| crystal | space group | method | shear modulus G [GPa] |
|---|---|---|---|
| SrCo2Al9 | P6/mmm | ML-r²SCAN | 69 |